ML estimates for known or invented materials.

Within ML-r²SCAN+rVV10, monolayer Bi2Se3 on VTe2 is found to have an unrelaxed work of separation W_sep of 0.3 J/m2.

Within ML-r²SCAN+rVV10, monolayer TiS3 on Ti3C2Cl2 is found to have an unrelaxed work of separation W_sep of 0.3 J/m2.